Rough figures, taken from calculations and perturbed at random.

Using approximate r2SCAN+rVV10 with HSE06 band edges, we find that the conduction band discontinuity ΔEc (positive if higher in CdZnTe2) for the CdZnTe2 (100) [zincblende (110)]/LaFeO3 (100) heterointerface is -0.31 eV.
The approximate DFT-HSE06 prediction for the migration barrier in the (0 0 1) plane of Va_{O}-mediated S_{O} diffusion in hexagonal La2O3 (neutral) (remark: At the highest saddle the closed shell isn't the lowest electronic state; In r2SCAN a state with 2 unpaired electrons is lower at the lowest form or the saddle, and no path was calculated in it) is about 3.1 eV.
Note on F as an interstitial at the interface of Ge on Si(001) (0.84×10¹⁴ per cm²): ΔE_seg (bulk Ge → interface) with approximate DFT-r2SCAN is 0.00 eV.
If approximate DFT-HSE06 is used for migration of the Br interstitial in GaP (+1 charge state), the resulting ΔEm for 3D migration is 1.8 eV.
With approximate r2SCAN with HSE06 band edges, the p-type Schottky barrier height for Sc5Si3 on Si(110), with segregated Ga (remark: this method failed its lab check) is about 1.09 eV.
The approximate DFT-HSE06 prediction for the ΔEm for 3D migration of migration of the Si interstitial in GaP (+2 charge state) is about 0.60 eV.
The approximate r2SCAN (VASP, relaxed, spin orbit: False) data give the energy of segregation from the bulk for the In dopant occupying void site 2, surrounded by 1 Ti and 6 Si atoms, in the film of amorphous-Ti0.50Si0.50-on-Si contact sample 4 as -1.00 eV.
The value we adopt for the approximate DFT-r2SCAN double donor level (1+/2+) above Ev of O-site Cl neighboring Al-site Hf in α-Al2O3 (#167) is about 5.3 eV.
In this work, the lowest energy found relative to the nearest-neighbour configuration for defects 3.83 Å apart in charge state +1 for O-site C neighboring In-site Mo in bixbyite In2O3 (#206) (remark: a level of C_O–Mo_In may be missing) at the approximate DFT-r2SCAN level is about 1.8 eV.
This section concerns migration of the Al interstitial in α-quartz GeO2 (+3 charge state), whose upper limit of the migration energy for three-dimensional diffusion in approximate DFT-r2SCAN is about 1.5 eV.
Approximate HSE06 + spin-orbit coupling predicts the ΔSBH for electrons for the aluminum impurity occupying silicon site 4 in plane 2, surrounded by 4 Si, at an amorphous Pt0.50Si0.50 contact on silicon (sample 2) to be about 0.05 eV.
In the approximate DFT-r2SCAN description of Al migration by the interstitial mechanism in Si2N2O (Cmc21, orthorhombic, charge +1), the upper limit of the migration energy for three-dimensional diffusion is 2.78 eV.
In approximate DFT-r2SCAN, the lowest energy found relative to the nearest-neighbour configuration for defects 4.92 Å apart in charge state -4 associated with O-site C neighboring Hf-site Sr in monoclinic HfO2 (#14) is about -1.18 eV.
With approximate r2SCAN+rVV10 with HSE06 band edges, the valence band discontinuity ΔEv (positive if higher in Lu2O3) for the Lu2O3 (110)/CsBr (110) heterointerface is 0.37 eV.
With the approximate DFT-HSE06 functional, the binding energy of the complex (neutral defects, isolated defects minus complex) for Hf-site La neighboring the H interstitial in polar orthorhombic HfO2 (#29) works out to 4.93 eV.
